Surrogate-model predictions

A C–Lu defect pair (C_{O}–Lu_{Si}) in quartz (SiO₂) in P3₂21, No. 154 was studied in ML-predicted HSE06 (remark: shallow levels aren't counted), where its transition level above valence band (0/-1) equals 4.65 eV.
Cl on O's site next to Ga on Al's site in theta-Al2O3 in C2/m was studied in ML-estimated HSE06 (remark: shallow levels aren't counted), where its transition level above valence band (+1/-1) equals 5.98 eV.